crystal & space group & case & method & remark & result \\
\hline
tetragonal Bi$_{2}$Ag$_{7}$Ti & I4/mmm, #139 & - & ML-r2SCAN & - & formation enthalpy 0.1 eV/atom \\
orthorhombic TiEr$_{2}$Se$_{5}$ & Pnma, #62 & (101) surface & ML-r²SCAN+rVV10 & - & surface formation energy 0.7 J/m^2 \\
monoclinic Sc$_{3}$YTe$_{6}$ & C2/m, #12 & (10$\bar{1}$) surface & ML-r2SCAN & - & surface formation energy 0.4 J/m^2 \\
cubic Be$_{15}$Cu$_{8}$Ta$_{6}$ & Fm$\bar{3}$m, #225 & - & ML-r²SCAN, quasi-harmonic to first order & - & r²SCAN orientation-averaged coefficient of linear thermal expansion at 300 K 9 ×10⁻⁶ K⁻¹ \\
trigonal SnGa$_{2}$Mn$_{2}$ & P$\bar{3}$m1, #164 & - & ML-r2SCAN & - & B$_{0}$ 68 GPa \\
Lu$_{2}$Ti$_{2}$O$_{7}$(110)/rhombohedral BaTiO$_{3}$(11$\bar{2}$0) interface & - & - & ML-r²SCAN+rVV10 with HSE06 band edges & - & valence band step from the substrate to the film -0.4 eV \\
PtS & P42/m & interstitial Cl, in the growth that favours it most & ML-r²SCAN with HSE06 band edges & further charges may be stable & E$_{form}$ (E$_{F}$ at midgap) 3.6 eV \\
amorphous Sr-Si-Al-O (cation ratio Sr:Si:Al = 44:35:21) & - & - & ML-r2SCAN & a learned potential made the glass & estimated gap with tail states 4.2 eV \\